formula, theory, remark, density [g/cm³]
amorphous Ni51Al27Nb11Ga11 oxide, ML-r2SCAN+rVV10, a learned potential made the glass, 4.72
glassy Si0.86B0.14O1.17N0.5, ML-r2SCAN+rVV10, a learned potential made the glass, 2.41